cubic TlSbSe₂(1 0 0) slab (Fd3̄m) by ML-r2SCAN meta-GGA → surface energy 0.2 J/m²
tetragonal ordered RbGa₀.₅Al₀.₅Te₂(2 1 1) slab (I4̄2m) by ML-r2SCAN+rVV10 → surface energy 0.4 J/m²
monoclinic RbSm(CO₃)₂(1 0 1) slab (C2/c) by ML-r2SCAN meta-GGA → surface energy 0.5 J/m²
triclinic Bi₂As₂O₅S(1 1 2) slab (P1̄) by ML-r2SCAN meta-GGA → surface energy 0.3 J/m²
rhombohedral Co₃Ni₃H₆O₁₁(0001) slab (R3) by ML-r2SCAN+U → surface energy 0.5 J/m²
Ti2SnC (P63/mmc), (0001) surface by ML-r2SCAN meta-GGA → surface energy 1.9 J/m²
monoclinic Rb₂HgZn₂Se₄ (rubidium mercury zinc selenide) (C2/m), (1 0 1̄) slab by ML-r2SCAN+rVV10 → surface energy 0.3 J/m²
trigonal HfTaZrN (hafnium tantalum zirconium nitride) (P3̄m1), (0001) slab by ML-r2SCAN meta-GGA → surface energy 2.3 J/m²